ZrGeO$_4$(001)/CuRhO$_2$(01$\bar{1}$2) interface by ML-r2SCAN+rVV10 (remark: this method failed a lab check) -> work of separation 1.52 J m⁻²
Lu$_3$ScO$_6$ (Cmc2$_1$, orthorhombic) by ML-r²SCAN -> static relative permittivity 16.0
TlTi$_2$NbS$_6$ (P$\bar{3}$1m, trigonal) by ML-r²SCAN -> predicted bandgap energy 0.00 eV
Rh$_3$Zn$_2$Al (P$\bar{3}$m1, trigonal) by ML-r²SCAN -> shear modulus of elasticity 99 GPa
NiCr$_2$S$_4$ (Fd$\bar{3}$m, cubic) by ML-r²SCAN -> ω$_p$ 1.77 eV
MgGaSiH (P3m1, trigonal) by ML-HSE -> optical permittivity ε$_{opt}$ 12.5
a-Zn$_{0.43}$Ba$_{0.39}$Hf$_{0.18}$O$_x$ by ML-r2SCAN+rVV10 (remark: a learned potential made the glass) -> modulus of elasticity 60 GPa
CuAu(101) on LaPO4(001) (monazite structure) by ML-r2SCAN+rVV10 (remark: this method failed a lab check) -> work of separation 0.66 J m⁻²
Pt$_3$TeSe$_3$ (R3m, rhombohedral) by ML-r²SCAN -> shear modulus of elasticity 24.4 GPa
junction between Al$_x$Ga$_{1-x}$As (x = 0.1875) and Cd$_{0.5625}$Mg$_{0.4375}$S$_{0.6875}$Te$_{0.3125}$ grown on In$_{0.125}$Ga$_{0.875}$As(001) by ML-HSE06 + SOC (remark: this method failed a lab check) -> ΔE$_c$ (Cd$_{0.5625}$Mg$_{0.4375}$S$_{0.6875}$Te$_{0.3125}$ relative to Al$_{0.1875}$Ga$_{0.8125}$As) -0.19 eV
PtSi$_{15}$B$_8$P$_8$ (C2, monoclinic) by ML-r2SCAN, quasi-harmonic to first order -> α$_V$/3 at 300 K (r2SCAN) 4.1 ppm/K
Sr$_3$Pr$_2$O$_6$ (I4/mmm, tetragonal), O vacancy ($\mathrm{Vac_{O}}$) diffusion, ion charge: -2, path: the easiest by ML-r2SCAN on a learned potential's paths -> migration energy ΔE$_m$ 0.49 eV
Ta$_2$B(101)/BaAgP(11$\bar{2}$0) interface by ML-r2SCAN+rVV10 (remark: this method failed a lab check) -> work of separation 2.44 J m⁻²
PdPb2 on SiGe(110) by ML-r2SCAN with HSE06 band edges (remark: this method failed a lab check) -> n-type SBH 0.79 eV
PbZr0.5Ti0.5O3/Y0.5Bi0.5Ga0.75Lu0.25O3 on KNbO3(001) by an ML model of a dielectric-dependent hybrid + SOC (remark: this method failed a lab check) -> ΔE$_v$ (PbZr$_{0.5}$Ti$_{0.5}$O$_3$ relative to Y$_{0.5}$Bi$_{0.5}$Ga$_{0.75}$Lu$_{0.25}$O$_3$) -0.02 eV
ZnTe(001) contacted by PtBi by ML-r2SCAN with HSE06 band edges (remark: this method failed a lab check) -> n-type SBH 1.36 eV